Estimated by a model fitted to DFT

Q: What does ML-r2SCAN+rVV10 give for Co(0001) on Zr-ended CaZrO3(010) (orthorhombic perovskite structure) (remark: this method failed a lab check: a work of adhesion's change between two substrates)?
A: The interfacial work of separation is 1.5 J/m².

Task: estimate the ML-r2SCAN+rVV10 result for Zr(0001) on top of HfSi2(101) (remark: this method has passed no lab check, and failed one on pairs that react).
Answer: interfacial work of separation 3.46 J/m²

Task: estimate the ML-r2SCAN+rVV10 result for Ni(111) deposited on cubic C(100) (remark: this method failed a lab check: work of separation).
Answer: interfacial work of separation 3.97 J/m²

Task: estimate the ML-r2SCAN+rVV10 result for Bi(01-15) deposited on KTbS2(10-14) (remark: this method failed a lab check: work of separation).
Answer: interfacial work of separation 0.33 J/m²

Q: What does ML-r2SCAN+rVV10 give for ScPtSb(100) deposited on Rb2HgO2(001)?
A: The interfacial work of separation is 0.3 J/m².

Q: What does ML-r2SCAN+rVV10 give for Pt3Sn(111) on top of NaCl(001) (remark: this method failed a lab check: a work of adhesion's change between two substrates)?
A: The interfacial work of separation is 0.39 J/m².

Task: estimate the ML-r2SCAN+rVV10 result for Ti3AlN(100) deposited on AlNbO4(001) (remark: this method failed a lab check: work of separation).
Answer: interfacial work of separation 1.44 J/m²

Q: What does ML-r2SCAN+rVV10 give for Ru7B3(0001) deposited on CaF2(111) (remark: this method failed a lab check: work of separation)?
A: The interfacial work of separation is 1.06 J/m².

Task: estimate the ML-r2SCAN+rVV10 result for Sc(0001) on NbO(110) (niobium monoxide structure) (remark: this method has passed no lab check, and failed one on pairs that react).
Answer: interfacial work of separation 3.84 J/m²

Q: What does ML-r2SCAN+rVV10 give for Pm-3m Cu3Au(100) on P-6m2 MoC(10-11)?
A: The interfacial work of separation is 3.37 J/m².

Q: What does ML-r2SCAN+rVV10 give for Bi4Se3(0001) deposited on ZrSi(001)?
A: The interfacial work of separation is 1.36 J/m².

Q: What does ML-r2SCAN+rVV10 give for Sb(0001) on top of NaTaO3(120) (remark: this method failed a lab check: a work of adhesion's change between two substrates)?
A: The interfacial work of separation is 0.28 J/m².